Estimated by a model fitted to DFT

When the (Nᵢ + Al_C) complex in 4H-SiC is calculated with ML-HSE, the Eb ((Al_C–Nᵢ)⁺² formed from Al_C⁺¹ + Nᵢ⁺¹, energy released on pairing) is 1.9 eV.